Note: every value here is a machine-learned estimate of the named method's result; none was calculated or measured. Some random noise has been added.

Applied to magnesium incorporated on the hafnium sublattice paired with interstitial molybdenum in monoclinic HfO2 (P21/c, no. 14), ML-hybrid DFT (HSE06) gives the binding energy (energy released on pairing) for neutral pair from neutral constituents as 6.2 eV.
Property: pair binding energy (neutral pair from neutral constituents, energy released on pairing); system: H substituting for Se neighboring a Ru interstitial defect in cubic zinc selenide; ML-hybrid DFT (HSE06) value: about 2.7 eV.
With exchange and correlation described by ML-hybrid DFT (HSE06), the binding energy (positive if they attract) (between neutral defects) for tungsten at the silicon position paired with the vanadium interstitial in sinoite (Si2N2O) is 5.1 eV.
With ML-hybrid DFT (HSE06), the binding energy of the complex (energy released on pairing) for neutral pair from neutral constituents for interstitial Cl next to interstitial Cr in h-BN (P63/mmc) is 3.1 eV.
With the ML-hybrid DFT (HSE06) functional, the binding energy (positive if they attract) (between neutral defects) for Hf$_{i}$-Ni$_{i}$ in zinc-blende BAs works out to about 1.3 eV.
The binding energy (positive if they attract) (between neutral defects) for the Se-Br pair (Se_C–Br_C) in 3C-SiC (F-43m), according to ML-hybrid DFT (HSE06), is -0.26 eV.
Here the E$_b$ for neutral defects (positive means attraction) for P on W's site next to interstitial N in 2H-WSe2 (P63/mmc) is given by ML-hybrid DFT (HSE06) as 1.1 eV.
For a W atom occupying a Ga lattice site next to Ta at an interstitial site in gallium(III) antimonide-I, we find the ML-hybrid DFT (HSE06) complex binding energy (neutral defects, positive if bound) to be 1.4 eV.
ML-hybrid DFT (HSE06) predicts the binding energy (positive if they attract) (between neutral defects) for Cr on Cd's site next to P on Te's site in zinc-blende CdTe (F-43m) to be about 1.80 eV.
The entry for Nb on Ga's site next to S on P's site in zinc-blende GaP (F-43m) records the ML-hybrid DFT (HSE06) binding energy E_b (neutral pair from neutral constituents, isolated defects minus complex) as about 0.7 eV.
Modelling the Sc-on-W substitution immediately neighbouring a single W vacancy in 1L WS2 with ML-hybrid DFT (HSE06), one finds that the binding energy (separated minus paired, all defects neutral) is 0.5 eV.
For a complex of oxygen replacing nitrogen and oxygen replacing nitrogen (ON–ON) in h-BN (P63/mmc), the ML-hybrid DFT (HSE06) binding energy (neutral defects, positive means attraction) is 1.5 eV.
Next is a pair made of a missing oxygen atom and a native hafnium interstitial (V_O–Hf_i) in zircon-type hafnium(IV) silicate, where ML-hybrid DFT (HSE06) puts the association energy for neutral defects (positive if bound) at 3.1 eV.
The ML-hybrid DFT (HSE06) functional places the E_bind (neutral pair from neutral constituents, positive if bound) for a silicon vacancy adjacent to cadmium substituting for silicon in quartz (silica) (P3221, trigonal) at about 3.3 eV.
ML-hybrid DFT (HSE06) puts the E$_b$ (neutral defects, > 0 is attractive) for a beryllium–fluorine defect pair (Be$_\text{Ti}$–F$_\text{O}$) in rutile (titania) at about 3.6 eV.
